These calculated values have been blurred a little, so none is exact

Within approximate HSE06, the Li_Ga-Be_i pair in wurtzite GaN (P63mc) (remark: Li_Ga–Be_i(0) can rearrange into a lower defect; Li_Ga–Be_i(0) is lower with its parts further apart; Li_Ga–Be_i can rearrange into a lower defect) is found to have a +1/0 thermodynamic level (from VBM) of 0.53 eV.

A complex of the Ge_Zr substitutional defect and the Ga_Zr substitutional defect at nearest-neighbour separation in monoclinic ZrO2 (P21/c) was studied in approximate HSE06, where its -1/-3 level relative to the VBM equals 3.43 eV.

Within approximate HSE06, a N_S substitution in bulk 2H-WS2 is found to have a thermodynamic charge transition level (0/-1) from the valence band of 0.69 eV.

Within approximate HSE06, a complex of Be substituting for C and a single C vacancy at nearest-neighbour separation in diamond (C) is found to have a transition level above valence band (0/-1) of 2.13 eV.

Within approximate HSE06, the first-neighbour pair formed by P substituting for Si and F substituting for C in 4H-SiC is found to have a transition level above valence band (+3/+2) of 0.63 eV.

Within approximate HSE06, a single Sr atom replacing Hf adjacent to C occupying one O site in monoclinic HfO2 (P21/c) is found to have an energy of the -3/-4 transition above the valence band top of 3.95 eV.

An extra, interstitial H atom in BN (F-43m) was studied in approximate HSE06, where its 0/-1 thermodynamic level (from VBM) equals 4.58 eV.

Within approximate HSE06, the nearest-neighbour pair of the Ge vacancy and the H_i defect in SiGe, ordered as zinc blende (the real alloy is random) (remark: v_Ge–H_i(0) can rearrange into a lower defect; v_Ge–H_i(-1) can rearrange into a lower defect) is found to have a 0/-1 charge-state transition energy above the VBM of 0.42 eV.

The Ca vacancy in fluorite CaF2 was studied in approximate HSE06 (remark: the host may rearrange around v_Ca(+1); a lower state of v_Ca(+1) may be missing; the host may rearrange around v_Ca(0)), where its (+1/0) level measured from the valence band maximum equals 1.42 eV.

Within approximate HSE06, the F_O-F_i pair in InGaZnO4 (P2/m) (an ordered alloy) is found to have a (+2/+1) level measured from the valence band maximum of -0.4 eV.

La on Hf's site next to interstitial H in Hf0.5Zr0.5O2 in hafnia's polar orthorhombic form, with Hf and Zr in alternate (001) planes was studied in approximate HSE06 (remark: the host may rearrange around La_Hf–H_i(+2)), where its +2/+1 ionization level above the VBM equals 0.39 eV.

Within approximate HSE06, the Ge_In substitutional defect and N substituting for O on neighbouring sites in bixbyite In2O3 is found to have a ε(+3/0) referenced to the valence band edge of 1.13 eV.

Within approximate HSE06, the nearest-neighbour configuration of an empty N lattice site and a vacancy left by a missing Al atom in 2H-AlN is found to have a 0/-1 level relative to the VBM of 2.36 eV.

Within approximate HSE06, a Mg atom occupying an Al site paired with a V_Al vacancy in θ-Al2O3 (remark: Mg_Al–v_Al can rearrange into a lower defect) is found to have a -1/-2 ionization level above the VBM of 1.25 eV.

Within approximate HSE06, Si occupying one Ge site directly beside the Ga-on-Ge substitution in tetragonal GeO2 is found to have a ε(+1/0) referenced to the valence band edge of -0.3 eV.

Within approximate HSE06, a La_Hf substitution next to Ti at a Hf site in HfSiO4 (I41/amd) is found to have a transition level above valence band (0/-1) of 0.73 eV.

A nearest-neighbor pair of Pt at a Si site and N at a Si site in diamond cubic Si (Fd-3m) was studied in approximate HSE06 (remark: N_Si–Pt_Si(-1) has rearranged away from the named sites), where its +1/-1 thermodynamic level (from VBM) equals 0.74 eV.

A complex of F substituting for O and the Sr_La substitutional defect at nearest-neighbour separation in rhombohedral LaAlO3 (R-3c) was studied in approximate HSE06, where its transition level above valence band (+1/0) equals 0.26 eV.

A F_O substitution next to Si at an Y site in bixbyite Y2O3 was studied in approximate HSE06, where its 0/-1 ionization level above the VBM equals 4.55 eV.

Within approximate HSE06, a C_N substitution next to O substituting for N in sinoite (Si2N2O) (remark: C_N–O_N(0) has rearranged away from the named sites) is found to have an energy of the 0/-2 transition above the valence band top of 5.15 eV.

Substitutional C on the Si site adjacent to the N-on-O substitution in α-quartz SiO2 (P3221) was studied in approximate HSE06 (remark: C_Si–N_O(+2) has rearranged away from the named sites; the host may rearrange around C_Si–N_O(+1)), where its thermodynamic charge transition level (+2/+1) from the valence band equals 1.29 eV.

Within approximate HSE06, the first-neighbour pair formed by the V_Sn defect and N on the O sublattice in litharge-type SnO is found to have a -1/-3 level relative to the VBM of 0.38 eV.